Learned estimates of DFT results for materials that may not exist.

When 2L-MgBr2 is calculated with ML-r2SCAN+rVV10 (remark: this method failed a lab check), the separation energy per unit area is 0.175 J/m². We ran ML-r2SCAN+rVV10 on 2L-Nb2PdSe6 (remark: this method failed a lab check) and found that its separation energy per unit area is 0.355 J/m². When 2L-Zn2In2S5 is calculated with ML-r2SCAN+rVV10 (remark: this method failed a lab check), the separation energy per unit area is 0.521 J/m². We ran ML-r2SCAN+rVV10 on 2L-Cr3Se4 (remark: this method failed a lab check) and found that its separation energy per unit area is 0.368 J/m². When bilayer GeCl2 is calculated with ML-r2SCAN+rVV10 (remark: this method failed a lab check), the separation energy per unit area is 0.208 J/m². When 2L-Bi2S3 is calculated with ML-r2SCAN+rVV10 (remark: this method failed a lab check), the separation energy per unit area is 0.271 J/m². We ran ML-r2SCAN+rVV10 on 2L-(IO)2SO4 (remark: this method failed a lab check) and found that its separation energy per unit area is 0.266 J/m². We ran ML-r2SCAN+rVV10 on 2L-KC2H3O3 (remark: this method failed a lab check) and found that its separation energy per unit area is 0.223 J/m². We ran ML-r2SCAN+rVV10 on 2L-ThNI (remark: this method failed a lab check) and found that its separation energy per unit area is 0.277 J/m². When 2L-ZrTiS4 is calculated with ML-r2SCAN+rVV10 (remark: this method failed a lab check), the separation energy per unit area is 0.296 J/m². We ran ML-r2SCAN+rVV10 on 2L-CrSiS3 (remark: this method failed a lab check) and found that its separation energy per unit area is 0.270 J/m². When 2L-In2Te5 is calculated with ML-r2SCAN+rVV10 (remark: this method failed a lab check), the separation energy per unit area is 0.283 J/m². When 2L-PtCoSeO6 is calculated with ML-r2SCAN+rVV10 (remark: this method failed a lab check), the separation energy per unit area is 0.440 J/m². When 2L-NbOsTe4 is calculated with ML-r2SCAN+rVV10 (remark: this method failed a lab check), the separation energy per unit area is 0.374 J/m². We ran ML-r2SCAN+rVV10 on 2L-TaTe4Cl (remark: this method failed a lab check) and found that its separation energy per unit area is 0.308 J/m².